# Output of a DFT surrogate for possibly hypothetical materials (not simulated directly)

W₂TlF₁₂ [P1̄, triclinic]
functional: ML-r²SCAN+rVV10 and r²SCAN
electron polaron mass: 14.0 m_e

C₁₈H₁₅Cl₂Pr₃S₂ [P1̄, triclinic]
functional: ML-r²SCAN+rVV10 shifted to the HSE06 gap
direct absorption at 589 nm: 0.0 per μm

LiKCsCl₃ [Cm, monoclinic]
functional: ML-r²SCAN+rVV10 shifted to the HSE06 gap
refractive index at long wavelengths: 1.571

Mg₃Al₂Cd₂TeS₇ [Ccce, orthorhombic]
functional: ML-HSE
predicted least direct gap with spin-orbit coupling: 2.93 eV